Neither calculated nor measured, every value below is a machine-learned model's estimate of what the named method would find. Some random noise has been added.

The value we adopt for the ML-estimated r²SCAN+rVV10 work of separation (relaxed, with the impurity staying on whichever surface gives the lower energy) of the RuAl(110)/Re-terminated ReB2(0001) interface after the addition of Cl at 12.8 atoms per nm² (remark: this method has passed no lab check, and failed one on pairs that react) is 1.7 J/m2.
Q: What is the ML-estimated r²SCAN best-site segregation energy for an extra Sc atom between lattice sites at the interface that SiGe(001) forms with ScGe (CrB type) (remark: an idealized interface)? A: about -1.7 eV.
ML-estimated r²SCAN predicts the dopant segregation energy (best interface site relative to the semiconductor interior, negative if the interface is preferred) for C on the Si sublattice at the SiGe(001) face beneath a layer of VP4 (relaxed from COD 1536132) (remark: an idealized interface) to be about -0.7 eV.
The ML-estimated HSE06 functional places the E_bind for neutral defects (> 0 is attractive) for a zirconium–boron defect pair (Zr(Ge)–Bᵢ) in α-Ge at 1.5 eV.
Result for the hydrogen–chromium complex (H(S)–Cr(i)) in 2H-molybdenum(IV) sulfide, ML-estimated HSE06 level, binding energy (positive if they attract) (between neutral defects): 0.9 eV.
Method: ML-estimated HSE06; property: binding energy (positive if they attract) (between neutral defects); structure: Ag on Al's site next to interstitial Nb in wurtzite AlN (P63mc); value: 6.5 eV.
For the complex formed when interstitial Nb joins a complex of one vacancy and four Te on adjoining lattice sites in diamond cubic Si (Fd-3m), the trap binding energy (last interstitial only, all species neutral, positive if trapped) at the ML-estimated HSE06 level of theory is 0.03 eV.
The entry for the complex formed by Fe at an interstitial site and a substitutional Ta impurity at the Zr site in monoclinic ZrO2 records the ML-estimated HSE06 binding energy (positive if they attract) (between neutral defects) as about 0.55 eV.
In the ML-estimated HSE06 description of Cu in an interstitial position next to substitutional Mn in diamond cubic silicon, the binding energy E$_b$ (positive = bound) for neutral pair from neutral constituents is about 1.9 eV.
